These calculated values have been blurred a little, so none is exact

We ran approximate r2SCAN on Pt migration by the interstitial mechanism in GeO2 (P3121) (α-quartz, charge 0) and found that its migration barrier (along [0 0 1]) is 1.01 eV. We ran approximate HSE06 on the Mg_Si-V_O pair in alpha-quartz SiO2 (P3221) (remark: the host may rearrange around Mg_Si(0)) and found that its defect-pair binding energy for Mg_Si(0) + v_O(0) → Mg_Si–v_O(0) is 6 eV. We ran approximate r2SCAN on Zr_i carrying total charge +4 in HfO2 (P21/c) (monoclinic) and found that its migration barrier (along [1 0 0]) is 1.78 eV. We ran approximate HSE06 on the C_Ga-Li_Ga pair in wurtzite GaN (P63mc) (remark: the host may rearrange around C_Ga–Li_Ga(+2)) and found that its ε(+2/+1) − E_V is 0.25 eV. When the B_Al-H_i complex in wurtzite AlN is calculated with approximate HSE06, the binding energy associated with B_Al(0) + H_i(-1) → B_Al–H_i(-1) is 0.63 eV. When Ge atom at an interstitial site [0] in α-Al2O3 is calculated with approximate HSE06, the long-range migration barrier (within the (0 0 1) plane) is 1.57 eV. When the nearest-neighbour pair of Ge on the Si sublattice and a single S atom replacing Si in diamond cubic Si (Fd-3m) is calculated with approximate HSE06, the binding energy (positive if they attract) (Fermi level at the conduction band's bottom) is 0.14 eV. When zinc substituting for gallium in crystalline InGaZnO4, with Ga and Zn ordered in rows is calculated with approximate HSE06, the location of ε(+1/0) above the valence band edge is -0.07 eV. We ran approximate HSE06 on F on the C site next to a P atom occupying a Si site in 4H-SiC (P63mc) and found that its energy of the +1/0 transition below the conduction band bottom is 0.76 eV. We ran approximate HSE06 on the 1NN complex of C on the B sublattice with the B monovacancy in h-BN (P63/mmc) (remark: v_B(-3) may not be converged; v_B can rearrange into a lower defect) and found that its binding energy (positive if they attract) (Fermi level at the conduction band's bottom) is 1.32 eV. When N occupying one O site paired with Cl on the O sublattice at nearest-neighbour distance in β-Ga2O3 is calculated with approximate HSE06, the pair binding energy at total charge 0 is 0.91 eV. We ran approximate HSE06 on the Al-on-Zr substitution in the first coordination shell of one Ta atom in place of a host Hf atom in HfZrO4 (Pc) (an ordered alloy) (remark: some electrons of Al_Zr–Ta_Hf(-3) may be the host's own; some electrons of Al_Zr–Ta_Hf(-4) may be the host's own) and found that its -3/-4 level, VBM-referenced is 4.85 eV. When Ge on Zr's site next to Hf on Zr's site in monoclinic ZrO2 (P21/c) is calculated with approximate HSE06, the position of the +1/0 level above the VBM is 0.66 eV. When O on the C site beside B in place of one C atom in diamond (C) is calculated with approximate HSE06, the binding energy associated with B_C(-1) + O_C(+2) → B_C–O_C(+1) is 3.43 eV. When one H atom in an interstitial position directly beside a vacant Ge site in alpha-Ge is calculated with approximate HSE06, the distance of the -2/-3 level below the conduction band is 0.62 eV.